ML-r2SCAN predicts that Ti4BN3 (Cmmm) has an enthalpy of formation of -1.68 eV/atom. ML-r²SCAN+U predicts that the Fe–Cs exchange defect in Cs4FeO4 (P2_1/c) (charge: 0) has a close anti-site pair energy of 3.21 eV.